Estimated by a model fitted to DFT

[estimated r2SCAN+rVV10] P63/mmc Ru(10-10) on Fm-3m Ag(110): work of interfacial separation = 2.88 J/m^2
[estimated r2SCAN+rVV10] I4/mmm zirconium dihydride (101)/Fm-3m gold (110): work of interfacial separation = 2.54 J/m^2
[estimated r2SCAN+rVV10] Fd-3m LiGa (100)/P4/mmm TaRu (110): work of interfacial separation = 3.04 J/m^2
[estimated r2SCAN+rVV10] P2/c scandium tantalate (11-1)/C2/m HgCdO2 (100): work of interfacial separation = 1.64 J/m^2
[estimated r2SCAN+rVV10] Cmcm NiB(010) on F-43m YPtSb(100) (remark: this method failed a lab check: work of separation): work of interfacial separation = 2.31 J/m^2
[estimated r2SCAN+rVV10] P-4m2 AlInP2(100) [zincblende (110)] on Fm-3m CaF2(110): work of interfacial separation = 1.25 J/m^2
[estimated r2SCAN+rVV10] P-6m2 molybdenum phosphide (10-10)/P6_3/mmc niobium gallium carbide (0001): work of interfacial separation = 4.66 J/m^2
[estimated r2SCAN+rVV10] Pm-3m YMg (110)/P4/mmm TaRu (101): work of interfacial separation = 3.18 J/m^2